A fitted model's guesses for materials that may not exist (not calculations):

We ran ML-HSE06 hybrid DFT on Ba₆Mg₃Ti₉O₂₈ (P4₁22, tetragonal) and found that its estimated bandgap energy is 2.79 eV.
When CaCdOSe (Cmc2₁, orthorhombic) is calculated with ML-HSE06 hybrid DFT, the estimated bandgap energy is 2.44 eV.
When C₁₆H₁₁ClOSe (P1̄, triclinic) is calculated with ML-HSE06 hybrid DFT, the estimated bandgap energy is 3.23 eV.
We ran ML-G0W0 with spin-orbit coupling on RbLaTe₂O₈ (C2/c, monoclinic) and found that its estimated bandgap energy is 4.83 eV.
When Sn₂ZrH₈ (P1̄, triclinic) is calculated with ML-HSE06 hybrid DFT, the estimated bandgap energy is 1.66 eV.
When SrPtGeO6 (P-31c) is calculated with ML-HSE06 hybrid DFT, the estimated bandgap energy is 0.49 eV.
When P₂Te₂S (R3̄m, rhombohedral) is calculated with ML-evGW0, the estimated bandgap energy is 0.69 eV.
We ran ML-HSE06 hybrid DFT on Sr₆Mg₃Sb (P2₁/c, monoclinic) and found that its estimated bandgap energy is 0.00 eV.
When La₂Rh₂PtSi₃ (Amm2, orthorhombic) is calculated with ML-HSE06 hybrid DFT, the estimated bandgap energy is 0.00 eV.
When Na14La2ZrC7O26 (P-1) is calculated with ML-DD-r²SCANH, the estimated bandgap energy is 8.13 eV.
We ran ML-HSE06 hybrid DFT on TmTa₃Mo₃Se₈ (R3̄, rhombohedral) (remark: 4f levels left out) and found that its estimated bandgap energy is 0.83 eV.
We ran ML-QSGW on In2SnO (I-42d) and found that its estimated bandgap energy is 0.08 eV.
When Th₃RuLa₂ (Cmcm, orthorhombic) is calculated with ML-HSE06 hybrid DFT, the estimated bandgap energy is 0.00 eV.
We ran ML-HSE06 hybrid DFT on NaNd(SO₄)₂ (P1̄, triclinic) (remark: 4f levels left out) and found that its estimated bandgap energy is 7.66 eV.
When Y₇NbSi₈O₂₈ (P1, triclinic) is calculated with ML-HSE06 hybrid DFT, the estimated bandgap energy is 2.46 eV.
When Sr₃Ag₂O₅ (Pbca, orthorhombic) is calculated with ML-HSE06 hybrid DFT, the estimated bandgap energy is 1.75 eV.
We ran ML-HSE06 hybrid DFT on Ti₂Fe₃Sb (P6₃/mmc, hexagonal) and found that its estimated bandgap energy is 0.00 eV.
When La₂Gd₄C₃N₉Cl₃ (P4/nmm, tetragonal) is calculated with ML-HSE06 hybrid DFT, the estimated bandgap energy is 2.86 eV.
We ran ML-HSE06 hybrid DFT on CsSrGa(PO₄)₂ (C222, orthorhombic) and found that its estimated bandgap energy is 6.41 eV.
We ran ML-HSE06 hybrid DFT on Li₂Fe₂NiOF₈ (P1̄, triclinic) and found that its estimated bandgap energy is 3.52 eV.
We ran ML-HSE06 hybrid DFT on AlNb₃(AsO₄)₆ (Pma2, orthorhombic) and found that its estimated bandgap energy is 4.65 eV.
When RbLi2F3 (Pbcn) is calculated with ML-HSE06 hybrid DFT, the estimated bandgap energy is 8.99 eV.
We ran ML-HSE06 hybrid DFT on ClPdScF₆ (P3̄1c, trigonal) and found that its estimated bandgap energy is 3.26 eV.
When CdGa₂SiAs₄ (I4̄, tetragonal) is calculated with ML-G0W0 with spin-orbit coupling, the estimated bandgap energy is 1.27 eV.
We ran ML-HSE06 hybrid DFT on Tl₂Hg₂ZnSe₄ (Pbcn, orthorhombic) and found that its estimated bandgap energy is 1.50 eV.
When RbReO2F4 (P-421m) is calculated with ML-HSE06 hybrid DFT, the estimated bandgap energy is 5.10 eV.
We ran ML-G0W0 with spin-orbit coupling on Zn₂MnO₄ (P4₃22, tetragonal) and found that its estimated bandgap energy is 3.31 eV.
We ran ML-HSE06 hybrid DFT on NaPtGa₂ (Cmcm, orthorhombic) and found that its estimated bandgap energy is 0.00 eV.
We ran ML-HSE06 hybrid DFT on CaGa2P2 (P21) and found that its estimated bandgap energy is 1.30 eV.
When AlCoIr₂Os₁₂ (I4/m, tetragonal) is calculated with ML-HSE06 hybrid DFT, the estimated bandgap energy is 0.00 eV.
We ran ML-HSE06 hybrid DFT on ordered Mg₀.₅Cd₀.₅Se₀.₅S₀.₅ (Cc, monoclinic) and found that its estimated bandgap energy is 2.74 eV.
We ran ML-HSE06 hybrid DFT on Cs₂RbPuBr₆ (C2/m, monoclinic) and found that its estimated bandgap energy is 3.55 eV.